To the reader: each result here is what a machine-learned model estimates the named functional would give, not a calculation or measurement. Some random noise has been added.

Using estimated HSE06, we find that the binding energy (separated minus paired, all defects neutral) for a pair of adjacent defects in Ge comprising substitutional Nb and substitutional Sn on the Ge site is 0.45 eV.
Entry for the Cr-on-Ge substitution adjacent to the S_i defect in Ge: estimated HSE06 pair binding energy (neutral charge states, negative if unbound) = 0.9 eV.
[estimated HSE06] The pair stabilization energy (energy saved by combining two neutral defects into a neutral complex) for the 1NN complex of the Co_i defect with the La_Ge substitutional defect in Ge (Fd-3m) is 1.97 eV.
With exchange and correlation described by estimated HSE06, the pair binding energy (energy of the isolated neutral defects minus that of the neutral pair) for an extra O atom between lattice sites directly beside the Cl_Si substitutional defect in silicon is about 1.91 eV.
Estimated HSE06 | the 1NN complex of one La atom in place of a host Ge atom with Ni at a site normally held by Ge in SiGe, ordered as zinc blende (the real alloy is random) | pair dissociation energy (energy needed to split the neutral pair into isolated neutral defects) | about 1.34 eV
We consider the Au interstitial held at a vacant site bordered by three Be in substitutional positions in silicon, for which the estimated HSE06 capture energy (drop in energy on adding one neutral interstitial to the neutral cluster) is about 4.3 eV.
Going by estimated HSE06, the pair binding energy (energy of the isolated neutral defects minus that of the neutral pair) for the first-neighbour pair formed by substitutional N on the Ge site and the B_i defect in germanium should be 3.94 eV.
The estimated HSE06 data give the total binding energy (energy released on assembling the neutral cluster from isolated neutral defects) for a vacant site bordered by two Sb and two Mg in substitutional positions in silicon as about 7.1 eV.
The estimated HSE06 functional places the sequential binding energy (energy with which the preformed neutral cluster holds one further neutral interstitial) for the defect in silicon made by adding the vanadium interstitial to a monovacancy with one Ga substituted in its first shell at 2.8 eV.
Within the estimated HSE06 approximation, the total binding energy (energy released on assembling the neutral cluster from isolated neutral defects) for the Al2PV complex in germanium takes the value 2.4 eV.
In the estimated HSE06 description of SiGe, ordered as zinc blende (the real alloy is random) containing substitutional H on the Ge site and Hf occupying one Ge site as nearest neighbours, the neutral complex binding energy is 2.0 eV.
For an extra O atom between lattice sites held at a cluster of three Se substituted next to a vacancy in silicon (remark: all defects neutral), the interstitial trapping energy at the estimated HSE06 level of theory is about 1.1 eV.
The estimated HSE06 data give the incremental interstitial binding energy for B at an interstitial site trapped by a dopant-vacancy complex of composition SbV in silicon (remark: all defects neutral) as 6.8 eV.
Note on Na at a site normally held by Ge and a single Be atom replacing Si in adjacent positions in the SiGe lattice: binding energy (neutral pair relative to its separate neutral parts, positive if bound) with estimated HSE06 is about 1.4 eV.
In this work, the capture energy (drop in energy on adding one neutral interstitial to the neutral cluster) for an interstitial Cu atom bound to the dopant-decorated vacancy In4V in Ge at the estimated HSE06 level is 1.5 eV.
When a single CTe2V defect in Si (remark: all defects neutral) is treated with estimated HSE06, the total vacancy-dopant binding energy is 6.3 eV.
This section concerns Sb occupying one Si site and the Te_Si substitutional defect in adjacent positions in the Si lattice, whose pair binding energy (neutral charge states, negative if unbound) in estimated HSE06 is 0.2 eV.
The short answer is that the estimated HSE06 pair binding strength (energy by which the neutral pair lies below its separate neutral constituents) for Si (Fd-3m) with a substitutional W atom sitting right next to a single Na interstitial is about 1.17 eV.
